These calculated values have been blurred a little, so none is exact.

The approximate HSE06 + spin-orbit coupling data give the segregation energy from the bulk for substitutional Al on Ge site 3 (4 Ti, 2 Ge and 1 Si neighbors) in the amorphous Ti₀.₅₀(Si,Ge)0.50 contact film on Si₀.₅Ge₀.₅ (sample 4) as about -0.57 eV.
Note that the approximate r²SCAN+rVV10 work of separation for hexagonal tungsten mononitride (101̄0) on top of tetragonal cesium azide (110) (remark: this method failed a lab check: work of separation) is 0.04 J/m².
For reference, the approximate DFT-r2SCAN binding energy (positive if they attract) (Al_Zn(+1) + P_Te(-1) → Al_Zn–P_Te(0)) for a defect pair of zinc-site aluminum and tellurium-site phosphorus (AlZn–PTe) in zinc-blende ZnTe is about 0.63 eV.
According to approximate r²SCAN with HSE06 band edges, the hole barrier for ScPd2Ga on Ge(110) (remark: this method failed its lab check) equals about 0.26 eV.
For a system consisting of a defect pair of carbon-site oxygen and silicon-site titanium (OC–TiSi) in 4H-SiC, the approximate DFT-r2SCAN lowest energy found relative to the nearest pair (charge +2, 3.61 Å apart) is 1.0 eV.
We consider O vacancy in β-Ga2O3 (C2/m), for which the approximate DFT-HSE06 metastable transition level below conduction band (+2/+1) is about 0.64 eV.
Result for Na on Zn's site next to interstitial Li in wurtzite ZnO (P63mc) (remark: a level of Na_Zn may be missing), approximate DFT-HSE06 level, binding energy (positive if they attract) (Fermi level at the valence band's top): about 0.18 eV.
When a defect pair of zinc-site magnesium and a gallium vacancy (MgZn–VGa) in monoclinic ZnGaInO₄ (P2/m, #10, alloy in an ordered configuration) (remark: the host may rearrange around Mg_Zn–v_Ga(0)) is treated with approximate PBE0, the transition level above valence band (0/-3) is about 1.84 eV.
For the Co impurity in Ni at T = 400 K, the segregation energy at the deepest site at the approximate DFT-r2SCAN level of theory is about 0.04 eV.
Checked the approximate DFT-r2SCAN binding energy (positive if they attract) (Ca_Hf(-2) + W_Hf(+1) → Ca_Hf–W_Hf(-1)) for a defect pair of hafnium-site calcium and hafnium-site tungsten (CaHf–WHf) in baddeleyite-type HfO₂ and got about 0.57 eV.
The approximate DFT-HSE06 transition level above valence band (0/-1) for a defect pair of carbon-site sulfur and a native carbon interstitial (S_{C}–Cᵢ) in 4H-SiC (P6₃mc, #186) (remark: S_C–C_i(0) has rearranged away from the named sites; S_C–C_i(-1) has rearranged away from the named sites) is about 2.6 eV.
Property: electron barrier; system: the fcc silver(100)/cubic SiC₂N₄(100) contact (remark: this method failed a lab check: a barrier's change between two metals on one substrate); approximate r²SCAN+rVV10 with HSE06 band edges value: 3.50 eV.
